Learned estimates of DFT results for real and hypothetical materials (not simulated directly).

R-3m SmSI(0001) on Cmcm InVO4(011) was studied in ML-r²SCAN+rVV10 (remark: this method failed a lab check), where its work of separation per unit area equals 0.2 J m-2.

amorphous Ga2O3–SiO2–MgO (46 mol% Ga2O3, 40.9 mol% SiO2, 13.1 mol% MgO) was studied in ML-DFT-r2SCAN (remark: a learned potential made the glass), where its energy of formation per atom equals -2.5 eV atom⁻¹.

Within ML-DFT-r2SCAN, YB2 deposited on AlSb(001) is found to have an interface energy of 0.7 J m-2.

Within ML-DFT-r2SCAN, HfN on AlGaN2(0001) is found to have an interface energy of 0.1 J m-2.